{"formula": "C6H16In2N2S5", "sg": "C2/c", "xc": "ML-r2SCAN+rVV10", "average electron effective mass [m_e]": 1.4}
{"formula": "PtGeAs", "sg": "P2_1/c", "xc": "ML-r2SCAN", "average electron effective mass [m_e]": 0.3}
{"formula": "K2Ge4O9", "sg": "C2/m", "xc": "ML-r2SCAN", "average electron effective mass [m_e]": 0.4}
{"formula": "K2NiP2", "sg": "Cmcm", "xc": "ML-r2SCAN+rVV10", "average electron effective mass [m_e]": 1.0}
{"formula": "Ge12H11Cl2NMo2", "sg": "P-1", "xc": "ML-r2SCAN+rVV10", "average electron effective mass [m_e]": 1.3}
{"formula": "ordered Rb1.5Na1.5Li2ReO6", "sg": "C2/m", "xc": "ML-r2SCAN", "average electron effective mass [m_e]": 2.6}
{"formula": "Y2MoWBrO8F", "sg": "Pm", "xc": "ML-r2SCAN", "average electron effective mass [m_e]": 2.5}
{"formula": "Hf2Sc2Al14InNO28", "sg": "Cmcm", "xc": "ML-r2SCAN", "average electron effective mass [m_e]": 0.9}
{"formula": "K2AgAsCl6", "sg": "R-3", "xc": "ML-r2SCAN+rVV10", "average electron effective mass [m_e]": 0.5}
{"formula": "RaSc2Se4", "sg": "Cmcm", "xc": "ML-r2SCAN+rVV10", "average electron effective mass [m_e]": 0.6}
{"formula": "Zn3TeSeS", "sg": "I-4m2", "xc": "ML-r2SCAN+rVV10", "average electron effective mass [m_e]": 0.16}
{"formula": "Cs2K4O3", "sg": "Fm-3m", "xc": "ML-r2SCAN", "average electron effective mass [m_e]": 0.4}